Estimated by a model fitted to DFT

Compound & Functional & Remark & Work of separation W_sep [J/m^2] \\
\hline
W2C(010) (Pbcn) on top of Fe(110) (Im-3m) & surrogate r²SCAN+rVV10 & - & 4.79 \\
Ir(001)–Li3PO4(110) interface & surrogate r²SCAN+rVV10 & this method failed a lab check: a work of adhesion's change between two substrates & 0.66 \\
TiC(100) (Fm-3m) on top of Tl2PtCl6(100) (Fm-3m) & surrogate r²SCAN+rVV10 & this method failed a lab check: work of separation & 0.38 \\
HfH2(112) (I4/mmm) on top of PtCoO2(0001) (R-3m) & surrogate r²SCAN+rVV10 & - & 4.92 \\
ThN(111) (Fm-3m) on top of W2C(101) (Pbcn) & surrogate r²SCAN+rVV10 & - & 3.91 \\
In(101)–LiGaO2(010) interface & surrogate r²SCAN+rVV10 & this method failed a lab check: a work of adhesion's change between two substrates & 0.92 \\
Fm-3m ZrC(100) on Pnma NiSi(001) & surrogate r²SCAN+rVV10 & - & 3.04 \\
KMgF3(110) (Pm-3m) on top of Mg2GeO4(110) (Fd-3m) & surrogate r²SCAN+rVV10 & - & 2.28 \\
Sn(110) (I4_1/amd) on top of TaN(10-11) (P-6m2) & surrogate r²SCAN+rVV10 & - & 3 \\
Ta2Se(001) (P4/nmm) on top of In(101) (I4/mmm) & surrogate r²SCAN+rVV10 & - & 0.54 \\
Fm-3m HfB12(111) on P63/mmc Ru(10-11) & surrogate r²SCAN+rVV10 & - & 5.79 \\
RbCaF3(100) (Pm-3m) on top of K2SnCl6(100) (Fm-3m) & surrogate r²SCAN+rVV10 & - & 0.28 \\
Ga(111) (Cmce) on top of ZrN(100) (Fm-3m) & surrogate r²SCAN+rVV10 & - & 1.57 \\
ZnTe(110) (F-43m) on top of BeS(110) (F-43m) & surrogate r²SCAN+rVV10 & - & 0.17 \\
HfO2(100) (P4_2/nmc) on top of SrBiO3(10-1) (P2_1/c) & surrogate r²SCAN+rVV10 & - & 2.06 \\
Cmc21 Bi2GeO5(100) on R-3c LaAlO3(01-12) & surrogate r²SCAN+rVV10 & - & 1.92 \\
NiGe(001) (Pnma) on top of Cu3Au(100) (Pm-3m) & surrogate r²SCAN+rVV10 & - & 2.92 \\
Ni(111) (Fm-3m) on top of Sr2Ge(001) (Pnma) & surrogate r²SCAN+rVV10 & this method failed a lab check: work of separation & 1.99 \\
SrPd5(10-10) (P6/mmm) on top of WP2(010) (Cmc2_1) & surrogate r²SCAN+rVV10 & - & 2.94 \\
Nb(110)–VSi2(0001) interface & surrogate r²SCAN+rVV10 & this method has passed no lab check, and failed one on pairs that react & 4.63 \\
HfW2(110) (Fd-3m) on top of Ti2GaC(10-10) (P6_3/mmc) & surrogate r²SCAN+rVV10 & - & 3.81 \\
PtSi(011) (Pnma) on top of ScAl3C3(0001) (P6_3/mmc) & surrogate r²SCAN+rVV10 & this method failed a lab check: work of separation & 3.66 \\
Fe2B(101) (I4/mcm) on top of CrB(111) (Cmcm) & surrogate r²SCAN+rVV10 & - & 6.05 \\
LaMg3(110) (Fm-3m) on top of Pt(111) (Fm-3m) & surrogate r²SCAN+rVV10 & - & 4.24 \\
Zn(0001) (P6_3/mmc) on top of AuZn(111) (Pm-3m) & surrogate r²SCAN+rVV10 & - & 1.86 \\
I4/mcm Nb5Ge3(110) on P-3m1 Pr2O2S(0001) & surrogate r²SCAN+rVV10 & this method failed a lab check: work of separation & 1.64 \\
HfC(100) (Fm-3m) on top of CaNb2O6(010) (Pbcn) & surrogate r²SCAN+rVV10 & this method failed a lab check: work of separation & 1.32 \\
PdCoO2(01-12) (R-3m) on top of NiSb(10-11) (P6_3/mmc) & surrogate r²SCAN+rVV10 & - & 1.85 \\
Cr3C2(001) (Pnma) on top of GaN(11-20) (P6_3mc) & surrogate r²SCAN+rVV10 & this method failed a lab check: work of separation & 2.94 \\
Sn(100)–MgWO4(−111) interface & surrogate r²SCAN+rVV10 & this method failed a lab check: a work of adhesion's change between two substrates & 0.37 \\
Na(110) on B-ended Mo2B(001) (CuAl2 structure) & surrogate r²SCAN+rVV10 & this method has passed no lab check, and failed one on pairs that react & 1.63 \\
MgAl2O4(111) (Fd-3m) on top of RuP2(010) (Pnnm) & surrogate r²SCAN+rVV10 & - & 1.54 \\